Estimates, from a fitted model

# ML-estimated band gap [electronvolts]; ML-estimated θ_D [K]; ML-estimated average volume per atom [Å³ per atom]
Hg4Sb2Cl3: 1.5 128 27.7
ZnCu2Sn0.4Ge0.6S4: 1.8 330 19.24
Nd2BP3O12: 7.4 484 12.22
Sn0.85Cr0.15Se2: 1.0 186 25.8
K7Sn2Se3Br23: 2.0 135 32.7
Zr0.77La0.23S1.909: 1.6 292 22.5
La2Sn2S7: 1.5 287 23.0
Ge0.18Sn0.82O2: 3.8 561 11.36
TlBi0.99In0.01Te3: 0.34 133 33.5
Sr2Ti0.3Ge0.7O4: 4.1 421 14.66
orthorhombic Ba4FeSbO8 (Cmmm, orthorhombic): 2.0 349 15.82
Li3.69Fe1.31TeO6: 2.5 456 10.82
La3Ga0.06In0.94Ge0.5S7: 2.6 276 24.1
BeAu2F8: 3.2 185 13.91
LiAsH2O2: 4.6 291 12.60
Sr0.1Eu0.9S: 1.8 267 26.7
trigonal YHoO3 (P-3m1, trigonal): 5.7 447 14.26
Ni0.96Zn0.04Br2: 2.9 168 24.4
YBi0.8In0.2Fe2O6: 1.9 430 11.86
Li2.7Na0.3N: 2.2 622 11.58
Cs2SnI3.4Cl2.6: 1.9 109 38.7
Cu2Ir2Br2O5: 0.74 218 15.40
K2Nb2As2S11: 1.9 213 24.8
CuCd5O6: 2.1 319 12.93